Estimates from a network trained on simulations for materials that may not exist (not calculations):

CrZr2 (space group Pnma) / ML-r2SCAN / predicted energy band gap 0.00 eV
indium tantalum oxide (InTa3O9) (space group #11), carriers: holes / ML-HSE06 with spin-orbit coupling where it matters, averaged at 300 K, over all directions / HSE06 mean hole effective mass mh* 3.08 m₀